compound  symmetry  case  functional  remark  result
ZnPt7 intermetallic  P4/mmm  (110) surface plane  ML-DFT-r2SCAN  -  surface formation energy 1.88 J/m^2
interface of Al0.625Ga0.375Sb with AlAs on a (110) GaSb substrate  -  -  ML-HSE06 + spin-orbit coupling  this method failed a lab check  conduction band offset (AlAs relative to Al0.625Ga0.375Sb) -0.62 eV
Ca2 Ge2 Mn1 O7  P-421m  (110) surface plane  ML-RPBE  -  adsorption energy of atomic oxygen at the GGA-RPBE level 1.12 eV
Al1 P1 Se1 Zn1  R3m  F_Se defect, at the chemical potential limit most favorable to the defect  ML-r²SCAN with HSE06 band edges  further charges may be stable  formation energy for E_F in the middle of the band gap 1.69 eV
AcAlF6 (actinium aluminum fluoride)  Fm-3m  -  ML-DFT-r2SCAN  -  formation enthalpy -3.92 eV/atom
As3 Cd2 Sb1 Sn2  C2  (100) surface plane  ML-DFT-r2SCAN  -  surface formation energy 0.53 J/m^2
SrRuCuSi2 (strontium ruthenium copper silicide)  I-4m2  -  ML-DFT-r2SCAN  -  estimated electronic band gap 0.00 eV
Au1 Se1 Si1  Cm  -  ML-r²SCAN+rVV10  without LO-TO splitting  top zone-centre optical mode 498 cm-1
Sb20Si80 glass  -  -  ML-DFT-HSE06  a learned potential made the glass  estimated energy gap excluding band tails 1.76 eV
SrZr4O9 (strontium zirconium oxide)  Pmmn  Ga_i defect  an ML model of the study of a defect (r²SCAN, against HSE06's band edges, with one trapped carrier's self-interaction removed)  further charges may be stable  defect formation enthalpy at mid-gap E_F under the growth conditions most favourable to the defect -0.07 eV
Fr2K2CdSnO11  P-1  -  ML-DFT-r2SCAN  -  valence-band hole effective mass 11.0 m_e
amorphous Zr62O28H10 at 2.661 g/cm³  -  -  ML-r²SCAN+rVV10  a learned potential made the glass  energy of formation -1.37 eV/atom
Cs3Ag2PuO6 (cesium silver plutonium oxide)  C2/m  -  ML-DFT-r2SCAN  -  valence-band hole effective mass 2.70 m_e
AgGaSnSe4 (silver gallium tin selenide)  I-4  -  ML-r²SCAN+rVV10  -  valence-band hole effective mass 0.85 m_e
TmNiSb(110)/TeO2(110) interface  -  -  ML-r²SCAN+rVV10 with HSE06 band edges  4f levels left out  valence band offset (TmNiSb relative to TeO2) 2.59 eV
As1 Mg1 O1 Y1  P4/nmm  (102) surface plane  ML-r²SCAN+rVV10  -  valence band maximum below the vacuum level 3.89 eV